ML-HSE06 gives Li2Ga2TeS3 (C2) an estimated band gap of 3.4 eV.

an ML model of a learned potential predicts that amorphous Si54Mg37Sr9 oxynitride with 33% N has a density of 3.0 g/cm³.

ML-HSE06 predicts that Zr3SnGe4O12 (P-1) has a static dielectric constant of 16.

ML-r²SCAN+rVV10 gives a cubic TiW(111) [bcc (111)]/antiperovskite K3OI(100) junction, lattice match 2 (remark: this method failed a lab check) a work of separation of 2.4 J/m².

ML-r²SCAN+rVV10 with HSE06 band edges predicts that orthorhombic CoAsS(010) contacted by orthorhombic Co2Si(100) (remark: this method failed a lab check) has an electron barrier of 0.7 eV.

ML-r²SCANh gives Bi2SrO4 (Fd-3m) an electronic permittivity of 4.3.

ML-r²SCAN+rVV10 with HSE06 band edges gives interstitial P in MgIn2P4 (I-42d) (in the growth that favours it most) (remark: further charges may be stable) a formation energy with Fermi level in mid gap of 1.9 eV.

ML-r²SCAN predicts that amorphous W50Ga27Sb23 oxide (remark: a learned potential made the glass) has a static dielectric constant of 10.

ML-r²SCAN gives RuGa12 (Im-3m) a plasma frequency of 4.4 eV.

ML-r²SCAN+rVV10 predicts that a c-BN(110)/cubic ZnSe(110) junction (remark: this method failed a lab check) has a work of separation of 0.2 J/m².

ML-r²SCAN+rVV10 with HSE06 band edges gives monolayer SnSe2 on HfN(100) (remark: this method failed a lab check) an electron barrier of 0.0 eV.

ML-r²SCAN+rVV10 gives Ga4TeS6 (P-1) a shear modulus of 18 GPa.

ML-DD-RSH-CAM predicts that a nitrogen dopant on a cesium site in CsBaHfTaO6 (I4/mcm) (remark: further charges may be stable) has a transition level above valence band (0/-1) of 3.4 eV.

ML-r²SCAN gives Ta/Zn site exchange in ZnTa2(As2O7)3 (P21/c) (charge: 0) an energy to exchange two nearby atoms of 1.3 eV.

ML-r²SCAN gives amorphous Si64Y19Ta10Sr7 oxide (remark: a learned potential made the glass) a formation energy of -3.1 eV/atom.

ML-r²SCAN predicts that the Sr3Ni2GeSi3O15(010) surface (Cc) has a surface energy of 1.2 J/m².